Surrogate-model predictions

compound & case & functional & remark & thermodynamic +2/+1 level above the valence band [eV] \\
\hline
Si-I & complex of a Cr interstitial and a Li interstitial & surrogate HSE06 & shallow levels aren't counted & 0.63 \\